crystal; symmetry; system; method; remark; result
BiSnSbSe6; P-1; -; ML-DFT (r2SCAN); -; static ε_r 30
cubic GeIr; P213, no. 198; (100) facet; ML-DFT (r2SCAN); -; work function Φ 4.7 eV
a-Al0.34Sc0.28Hf0.2Si0.18O0.676N0.676; -; -; ML-r2SCAN+rVV10; a learned potential made the glass; Young modulus 161 GPa
trigonal Ge3Ir2; P-3m1, no. 164; (01-11) facet; ML-RPBE; -; *OH adsorption energy ΔE from RPBE 0.0 eV